Read every value below as a machine-learned estimate of what the stated method would give, not as a calculation or measurement. Some random noise has been added.

For the total cluster binding energy for a dopant-vacancy complex of composition N4V in Si (remark: all defects neutral), the surrogate HSE06 value is 10.6 eV.
[surrogate r2SCAN+rVV10] The relaxed work of separation (impurity left on the energetically preferred surface) for Mo(110) on TiO2-terminated SrTiO3(001) with 3.3 atoms of magnesium per square nanometre where the two meet (remark: this method failed a lab check: a work of adhesion's change between two substrates) is about 1.7 J m⁻².
In the case of a vacancy decorated with two Se and two In on adjacent substitutional sites in diamond cubic Si (Fd-3m), the overall cluster binding energy (all species neutral, positive when more stable than the fully separated parts) from surrogate HSE06 is 7.97 eV.
The surrogate r2SCAN+rVV10 relaxed film-substrate work of separation for Cu(111) on MgF2(110) with 1.0e15 atoms/cm² of carbon trapped beneath the film (remark: this method failed a lab check: a work of adhesion's change between two substrates) is 0.6 J m⁻².
The surrogate r2SCAN prediction for the work of separation (relaxed separated slabs minus the joined interface, per unit area, with the impurity on its preferred side) of a film of Pt(111) on CaF2(111) with hydrogen at a coverage of 2/3 ML at the interface (remark: not checked against measurements) is 0.0 J m⁻².
The table lists the surrogate HSE06 binding energy (positive if they attract) (between neutral defects) for the tantalum-hydrogen pair (TaAl–HO) in alpha-Al$_{2}$O$_{3}$ (R$\bar{3}$c) as 2.65 eV.
Here the interfacial segregation energy (energy at the preferred interface site, taking the semiconductor interior as zero) for an interface between Sr and Si(110) containing the magnesium-on-Si substitution (remark: an idealized interface) is given by surrogate r2SCAN as -3.27 eV.
Surrogate r2SCAN puts the segregation energy (negative when the best interface site is more stable than a site inside the semiconductor) for a single carbon interstitial at the interface between Ir2Si and Si(110) (remark: an idealized interface) at about -3.5 eV.
[surrogate r2SCAN] The segregation energy per dopant atom for the ruthenium interstitial at the interface of Si(001) with an overlayer of a-Sc0.8Y0.2O1.5 (remark: an idealized interface; a learned potential made the glass) is about -0.3 eV.
In this work, the dopant segregation energy (positive if the dopant prefers the semiconductor interior to every interface site) for substitutional bismuth on the Si site at the boundary between SiGe(001) and a film of a-Dy0.9Si0.1O1.55 (remark: an idealized interface; a learned potential made the glass) at the surrogate r2SCAN level is -0.1 eV.
This section concerns a layer of TiN(001) on a substrate of Hf-terminated SrHfO3(101) with an amount of oxygen equivalent to 0.12 ML sandwiched between them (remark: not checked against measurements), whose relaxed film-substrate work of separation in surrogate r2SCAN is 0.7 J m⁻².
Surrogate HSE06 Eb for neutral defects (positive if bound) for an O–Pd defect pair (OSi–PdSi) in diamond cubic silicon (Fd-3m, No. 227): 2.0 eV.
The interface segregation energy (lowest-energy interface site minus semiconductor bulk site) obtained with surrogate r2SCAN for the arsenic-on-Si substitution at the a-Al0.5Ca0.5O0.91N0.23/Si3Ge(001) interface (remark: an idealized interface; a learned potential made the glass) is -0.36 eV.
Property: interface segregation energy (lowest-energy interface site minus semiconductor bulk site); system: gallium at a site normally held by Si at the interface that Si(111) forms with TiCr2 (relaxed from COD 1525361) (remark: an idealized interface); surrogate r2SCAN value: about -1.0 eV.
In this work, the impurity-modified work of separation for AgMg(110) on bixbyite-type In2O3(110) with a sheet density of 3.4e14 sulfur atoms per cm² where the two meet (remark: not checked against measurements) at the surrogate r2SCAN level is 1.5 J m⁻².
Within surrogate r2SCAN+rVV10, the relaxed separation energy per unit area for the TiAl(101)/CaO(001) junction incorporating boron at 13.1 atoms per nm² (remark: this method failed a lab check: a work of adhesion's change between two substrates) comes to about 1.5 J m⁻².
Q: What is the surrogate HSE06 pair binding energy (neutral pair from neutral constituents, energy cost of separating the pair) for the B_{Y}-F_{O} associate in cubic yttrium(III) oxide (No. 206)? A: 1.53 eV.
